Surrogate-model predictions (not calculations):

## orthorhombic HfTi2 [Cmcm]
ML-DFT (r2SCAN) results
ε_2 at 1 eV excluding the intraband (Drude) term: 42

## trigonal AsFe3Ni18P6Sr3 [P3]
ML-DFT (r2SCAN) results
ε_2 at 1 eV excluding the intraband (Drude) term: 37